# Learned estimates of DFT results for materials that may not exist (not first-principles results)

Within ML-DFT (r2SCAN), Si(TeO3)2 [Pa-3] is found to have a widest phonon gap of 67 cm-1. Sc2In8Al intermetallic [P4/mmm] was studied in ML-DFT (r2SCAN), where its resistivity times mean free path along worst axis equals 17.2 ×10⁻¹⁶ Ω m². Rh(111) on a S-ended 211 MAX-structured Ti2SC(0001) substrate was studied in ML-r2SCAN+rVV10 (remark: this method failed a lab check), where its contact angle equals 95 degrees. Within ML-r2SCAN+rVV10, C6H15BrSi3NaO3 [P-1] is found to have a hole mass (along c) of 6.4 m_e.